Compound; Space group; Method; Debye temperature [K]
BaSeO2(SO4); P21; ML-r2SCAN; 268
KCaC2O4F; P21/c; ML-r²SCAN+rVV10; 384
SrSc2O4; Cmcm; ML-r2SCAN; 620
Nb2Zn3; I4/mmm; ML-r2SCAN; 377
Rb3BAs2; C2/c; ML-r²SCAN+rVV10; 158
Ca2Sb2O7; Imma; ML-r2SCAN; 610
YSr2F7; P-1; ML-r2SCAN; 377
Ba3Sr2Ca4Mg3Si6O24; P3; ML-r2SCAN; 561